# ML estimates for possibly hypothetical materials

amorphous 47.4ZrO2·17.8Ta2O5·13.8B2O3·21.1HfO2 by ML-r2SCAN+rVV10 (remark: a learned potential made the glass) => density ρ 6.3 g/cm³